Estimates from a network trained on simulations for materials that may not exist (not simulated directly).

ML-r²SCAN+U run on Rb3Cu2NiI9 in P21/m finished: heat of formation = -0.83 eV/atom